| crystal | symmetry | method | modulus of rigidity [GPa] |
|---|---|---|---|
| AgRaS3Sc | No. 63 | ML-r2SCAN | 30.5 |
| Sc2Ni3ZrP4 | P-4m2 | ML-r2SCAN | 63 |
| Be6N20P5Si9 | No. 215 | ML-PBEsol | 138 |
| Cu4HfSn | No. 216 | ML-r2SCAN | 51 |
| LuO4Y | No. 156 | ML-r²SCAN+rVV10 | 64 |
| CaMg30MnO32 | No. 123 | ML-r²SCAN+U | 128 |
| Al6O12Te | No. 148 | ML-r2SCAN | 147 |
| GaGePt | No. 99 | ML-PBEsol | 23.9 |